U₂CoKS₄ (Cmcm) was studied in ML-r²SCAN, where its sunlight absorbed by an opaque piece equals 72.3 %.
Within ML-r²SCAN, Al₇SiNi₇Pd₂₂ (P6₃mc) is found to have a sunlight absorbed by an opaque piece of 35.2 %.
InPtRhTi (F4̄3m) was studied in ML-r²SCAN, where its sunlight absorbed by an opaque piece equals 46.8 %.
Sr3Ni2Ge2 (Immm) was studied in ML-r²SCAN, where its sunlight absorbed by an opaque piece equals 47.7 %.
Co₄YCa (F4̄3m) was studied in ML-r²SCAN, where its sunlight absorbed by an opaque piece equals 36.8 %.
Within ML-r²SCAN, Zn₂NiSm (P3̄1m) is found to have a sunlight absorbed by an opaque piece of 38.5 %.
Within ML-r²SCAN, ZrIr3Zn9 (P3m1) is found to have a sunlight absorbed by an opaque piece of 39.5 %.
CoV₂Ni (Immm) was studied in ML-r²SCAN, where its sunlight absorbed by an opaque piece equals 36.8 %.
Within ML-r²SCAN, NbCo6Zn5 (Cmmm) is found to have a sunlight absorbed by an opaque piece of 42.6 %.
InPt₂RhY₃Si₂ (Amm2) was studied in ML-r²SCAN, where its sunlight absorbed by an opaque piece equals 49.8 %.
Ir₄NiCoTi₂ (P4/mmm) was studied in ML-r²SCAN, where its sunlight absorbed by an opaque piece equals 38.4 %.
Within ML-r²SCAN, IrYSb₂ (P4/nmm) is found to have a sunlight absorbed by an opaque piece of 39.2 %.